{"compound": "Nb5In13", "space_group": "Cmmm, No. 65", "method": "ML-r2SCAN meta-GGA", "stiffness coefficient c44 [GPa]": 60}
{"compound": "Ba4Zn2In", "space_group": "R-3m", "method": "ML-r2SCAN meta-GGA", "stiffness coefficient c44 [GPa]": 10}